Surrogate-model predictions

* Fm3̄m lithium chloride (100) deposited on I4̄2d copper aluminum disulfide (101): surrogate r²SCAN+rVV10 ideal work of separation (W_sep) 0.23 J/m2
* P3̄m1 titanium ditelluride (0001) deposited on Pnma lanthanum rhodate (110): surrogate r²SCAN+rVV10 (remark: this method failed a lab check: work of separation) ideal work of separation (W_sep) 0.72 J/m2
* Fm3̄m cesium zirconium chloride (100) deposited on R3̄c chromia (011̄2): surrogate r²SCAN+rVV10 ideal work of separation (W_sep) 0.3 J/m2
* Pm-3m ScPt3(100) on P63/mcm Hf5Ge3(0001): surrogate r²SCAN+rVV10 ideal work of separation (W_sep) 5.21 J/m2
* Pm-3m TiRu(110) on P-6m2 TaN(10-10): surrogate r²SCAN+rVV10 ideal work of separation (W_sep) 3.64 J/m2
* Pm3̄m LaCd (110) deposited on P6₃/mmc hafnium (0001): surrogate r²SCAN+rVV10 ideal work of separation (W_sep) 2.51 J/m2
* Pm3̄m PrCd (111) deposited on P3₂21 silica (101̄0): surrogate r²SCAN+rVV10 (remark: this method failed a lab check: work of separation) ideal work of separation (W_sep) 2.97 J/m2
* P6222 NbGe2(10-10) on Pbam Ti9Se2(010): surrogate r²SCAN+rVV10 ideal work of separation (W_sep) 2.48 J/m2
* P21/c MoO2(010) on Pm-3m SrTl(100): surrogate r²SCAN+rVV10 ideal work of separation (W_sep) 2.23 J/m2
* Cmcm hafnium pentatelluride (010) deposited on R3̄m sodium yttrium sulfide (0001): surrogate r²SCAN+rVV10 (remark: this method failed a lab check: work of separation) ideal work of separation (W_sep) 0.32 J/m2
* R3̄m PtCoO₂ (112̄0) deposited on I4/mmm Ba₂HfS₄ (001): surrogate r²SCAN+rVV10 (remark: this method failed a lab check: work of separation) ideal work of separation (W_sep) 1.32 J/m2
* Fd3̄m silicon (111) deposited on R3̄m antimony telluride (0001): surrogate r²SCAN+rVV10 ideal work of separation (W_sep) 0.97 J/m2
* P63/mmc Os(0001) on R-3m RbTmS2(0001): surrogate r²SCAN+rVV10 (remark: this method failed a lab check: work of separation) ideal work of separation (W_sep) 0.41 J/m2
* TiAl(101) on SiO2(110) (rutile structure): surrogate r²SCAN+rVV10 (remark: this method failed a lab check: a work of adhesion's change between two substrates) separation work 1.39 J/m2
* cadmium (0001)/polar orthorhombic hafnia-type hafnium oxide (210): surrogate r²SCAN+rVV10 (remark: this method failed a lab check: a work of adhesion's change between two substrates) separation work 0.74 J/m2
* Im3̄m vanadium (111) deposited on P6₃/mmc titanium (0001): surrogate r²SCAN+rVV10 ideal work of separation (W_sep) 4.37 J/m2